Properties predicted by machine learning for real and hypothetical materials (not simulated directly):

formula & symmetry & method & lowest Drude plasma frequency [eV] \\
\hline
BaSrIn5Si5Ni2Rh2 & Imm2 & ML-r2SCAN & 2.77 \\